Nb3As in Pm-3n, (211) surface / an ML model of the study of adsorption in HSE06+D4 (starting from r2SCAN's structures) / oxygen adsorption energy E_ads at the HSE06-D4 level: -2.72 eV
orthorhombic Sr6InGa2 in Immm, orthorhombic / ML-DFT-r2SCAN / plasma energy ħω_p: 1.69 eV
trigonal SrPdRuO6 in P312, trigonal / ML-DFT-HSE06 / electronic dielectric constant: 7.04
cubic ScMo(100) surface in Fd-3m, cubic / ML-DFT-r2SCAN / γ_surf: 1.44 J/m^2
ZnS0.375Se0.1875Te0.4375/Ga0.4375In0.5625As heterojunction on GaAs(001) / ML-HSE06 + SOC (remark: this method failed a lab check) / CBO (second layer relative to the first layer): -0.83 eV
Ta (110) on top of MgSiN2 (010) / ML-r2SCAN+rVV10 with HSE06 band edges / electron injection barrier: 2.47 eV
trigonal Mg6PdAg2 in P-3m1, trigonal / ML-DFT-r2SCAN / plasma energy ħω_p: 7.03 eV
amorphous (SiO2)0.667(SrO)0.258(B2O3)0.075 / ML-DFT-r2SCAN (remark: a learned potential made the glass) / dielectric constant κ (static): 6.27
P63mc CdSe(10-10) on Pm-3m KMgH3(100) / ML-r2SCAN+rVV10 with HSE06 band edges / VBO (film relative to the substrate): 0.48 eV
amorphous (TiO2)0.416(Nb2O5)0.188(BaO)0.286(Ta2O5)0.11 / ML-r2SCAN+rVV10 (remark: a learned potential made the glass) / gravimetric density: 5.20 g cm⁻³
LaScO3/KTaO3 heterojunction on Ca0.5Pb0.5Zr0.75Ti0.25O3(001) / an ML model of a dielectric-dependent hybrid + SOC (remark: this method failed a lab check) / VBO (first layer relative to the second layer): 0.04 eV
HfS3 (001)/Nd2O3 (0001) interface / ML-r2SCAN+rVV10 (remark: this method failed a lab check) / interface separation energy: 0.38 J/m^2
Ca4NiO5 in P4/nmm / ML-r2SCAN+U, with HSE06's ε∞ / total (electronic + ionic) dielectric constant: 16.1
amorphous B68Ca32 oxide / ML-r2SCAN with HSE06's shift (remark: a learned potential made the glass; this method failed a lab check) / estimated optical band gap (Tauc): 6.87 eV
triclinic CuBSe2 in P1, triclinic, Sn substitutional on B (SnB), under the most favorable growth conditions for the defect / ML-r2SCAN+rVV10 with HSE06 band edges (remark: further charges may be stable) / ΔHf (EF = E_VBM + Eg/2): 1.97 eV
tetragonal LiFeS2(102) surface in I-42d, tetragonal / ML-DFT-r2SCAN / γ_surf: 0.62 J/m^2